Surrogate-model predictions

ThSe(100)/AlN(10-10); ML-estimated r2SCAN+rVV10 (remark: this method failed a lab check: work of separation); ideal work of separation 1.47 J/m2
Ir(100)/ZnSe(100); ML-estimated r2SCAN+rVV10 (remark: this method failed a lab check: work of separation); ideal work of separation 2.47 J/m2
NiAl(110) bonded to orthorhombic perovskite-structured CaTiO3(100); ML-estimated r2SCAN+rVV10 (remark: this method failed a lab check: a work of adhesion's change between two substrates); ideal work of separation 1.25 J/m2
Im-3m Cs(110) on R-3m CuRhO2(01-12); ML-estimated r2SCAN+rVV10 (remark: this method failed a lab check: work of separation); ideal work of separation 0.94 J/m2
ScB2(0001)/V2MoO8(010); ML-estimated r2SCAN+rVV10 (remark: this method failed a lab check: work of separation); ideal work of separation 4.97 J/m2
Pm-3n V3Si(100) on I4/mmm Ca4P2O(001); ML-estimated r2SCAN+rVV10 (remark: this method failed a lab check: work of separation); ideal work of separation 2.25 J/m2
Pm-3n Mo3Si(100) on Cmcm ScGe2(010); ML-estimated r2SCAN+rVV10; ideal work of separation 3.58 J/m2
Au(111) bonded to Sn-terminated orthorhombic perovskite-structured CaSnO3(010); ML-estimated r2SCAN+rVV10 (remark: this method failed a lab check: a work of adhesion's change between two substrates); ideal work of separation 1.12 J/m2
Nb3Se4(11-20)/Ba2OTe(001); ML-estimated r2SCAN+rVV10 (remark: this method failed a lab check: work of separation); ideal work of separation 0.37 J/m2
ZnSb2O6(100)/Ca4P2O(001); ML-estimated r2SCAN+rVV10; ideal work of separation 1.78 J/m2
cubic GeTe(111)/BaBr2(001); ML-estimated r2SCAN+rVV10; ideal work of separation 0.31 J/m2
Bi2O2Te(103)/KH(110); ML-estimated r2SCAN+rVV10; ideal work of separation 0.64 J/m2
TbMg(111)/Re(0001); ML-estimated r2SCAN+rVV10; ideal work of separation 3.15 J/m2
F-43m BeS(110) on I4/mmm KrF2(112); ML-estimated r2SCAN+rVV10; ideal work of separation 1.14 J/m2
NbC(100)/Pd2B(010); ML-estimated r2SCAN+rVV10; ideal work of separation 2.15 J/m2
ScGe(001)/ZrB12(110); ML-estimated r2SCAN+rVV10; ideal work of separation 2.9 J/m2